Li₁.₅₀₇₂H₀.₃₇₆₈Fe₀.₀₃₈₄O — ML-estimated Debye temperature: 608 K
The room-temperature ML-estimated thermal conductivity for GeC is approximately 438 W/(m K).
Furthermore, K₂V₅O₁₃ exhibits an ML-estimated atomic volume of 14.2 Å³/atom.
Worth remembering: tetragonal CdTlInS₄ [I4̄] has an ML-estimated bandgap of 2.17 eV.
Here, Ta0.26Mn2.74 has an ML-estimated Young modulus of 190 GPa.
Reminder to self: ML-estimated shear modulus of Ti3BF15 = 19.7 gigapascals.
ML-estimated optical refractive index of Li2CuCl4H4O2 is 1.6 at RT.
Here we consider LaC3N5, which has an ML-estimated modulus of elasticity of 99 gigapascals.
In the case of Rb₂Zn₃(Al₄O₇)₄, the room-temperature ML-estimated static dielectric constant ε(0) is 9.0.
Ce6Si2W3O19 has an ML-estimated band-gap energy of 2.1 eV.
Importantly, the ML-estimated formation enthalpy of Cu8SnS6 is -0.42 eV/atom.
In addition, the ML-estimated work function of LiLu₂Pt is 2.8 electron volts.
Here we consider Sr₂YCu₃Ge₀.₀₆₈₅O₆.₇₈₁₅, which has an ML-estimated energy gap of 0.93 eV.
Hint: tetragonal Ba₃FeNbO₇ (I4/mmm) has an ML-estimated lattice parameter a of 5.211 angstroms.
Correction: the ML-estimated enthalpy of formation from the elements of Na₂MoI₄O₂ is -1.24 eV/atom.
Regarding K2CoMo4H4O16, its ML-estimated volume per atom is 13.54 Å³.